# Properties predicted by machine learning for materials that may not exist (not calculations)

[ML-r²SCAN+rVV10] non-crystalline SiYWOx (Si:Y:W = 71:22:7) (remark: a learned potential made the glass): formation energy = -3.1 eV/atom
[ML-HSE] monoclinic Na2Ni2Mo3O12 (C2/c): estimated band gap = 4.5 eV
[ML-r²SCAN+rVV10 with HSE06 band edges] Ag(100) [Fm-3m]/BeO(11-20) [P63mc] interface (remark: this method failed a lab check): electron barrier = 4.7 eV
[an ML model of a learned potential] non-crystalline Ge–As–Te–Se (30 at.% Ge, 39 at.% As, 13 at.% Te and 18 at.% Se): density = 4.8 g/cm³
[ML-r²SCAN] orthorhombic ScIr2Si4 (Pnma): plasma frequency = 3.0 eV
[ML-r²SCAN+rVV10 with HSE06 band edges] FePt(101) [P4/mmm]/MgSb2O6(100) [P42/mnm] interface (remark: this method failed a lab check): electron barrier = 0.3 eV
[ML-r²SCAN+rVV10] V3WS8 (Cm), neutral S vacancy, S-rich: formation energy = 1.9 eV
[ML-r²SCAN+rVV10] rhombohedral MgAlAsSe (R3m): bulk modulus = 62 GPa
[ML-r²SCAN+rVV10] non-crystalline SiAlGeBOx (Si:Al:Ge:B = 37:28:22:13) (remark: a learned potential made the glass): density = 2.7 g/cm³
[ML-r²SCAN] Ru5PtGa6 (P32): plasma frequency = 3.1 eV
[ML-r²SCAN with hybrid band edges] amorphous Si2Y2O7 on SiGe3 (remark: a learned potential made the glass; this method failed a lab check): electron barrier = 3.0 eV
[ML-HSE06 with spin–orbit coupling] In0.625Al0.375As0.875Sb0.125–In0.4375Al0.5625As0.9375P0.0625 heterointerface (substrate: GaAs(001)) (remark: this method failed a lab check): electron barrier from the first layer into the second = 0.3 eV
[ML-r²SCAN] tetragonal Po2Ni3RuGe4 (P-4m2): plasma frequency = 3.8 eV
[ML-r²SCAN] monoclinic Ba2SnF8 (C2/m): formation energy = -3.5 eV per atom
[ML-r²SCAN with HSE06's shift] amorphous Si93Al7 oxynitride with 19% N (remark: a learned potential made the glass; this method failed a lab check): estimated Tauc gap = 6.0 eV
[ML-r²SCAN+rVV10 with HSE06 band edges] trigonal HfZrSe4 (P-3m1), selenium vacancy (VSe), in the growth that favours it most (remark: further charges may be stable): formation energy with Fermi level in mid gap = 1.2 eV